Estimates, from a fitted model

# ML-estimated volume per atom [Å³ per atom]
SrC6OF5 (C2/c, No. 15) is 13.0
RhAlZr is 17.0
NaAs3W3O16 is 13.8
ZrBaCs2F8 is 19.2
Te2Rh3C7N2F14 is 16.3
TiGaLa3Te7 is 31
SnErS is 24
NiTiTe is 18.2
EuHgCl5 is 27
Ga2TeH2WO9 is 11.9
Mo10Li6O33 is 12.9
ZnPd5 is 14.7
Nb10Te4Se36I3 (P2/c, No. 13) is 27
BiRb2Cl6 is 30
CuBa2B2S6 is 23
Al2Li2RbB3O9 is 11.6
Ga2CaAs2 is 23
KAs5O13 is 12.9
Sb2As is 27
Sn2Pt3 is 18.6
PH7PbN6Cl4 is 14.5
Yb0.05Ba3La0.95Ru2O9 is 15.1
TaNd6HS3O9 is 16.3
Mo15K2Se19 is 22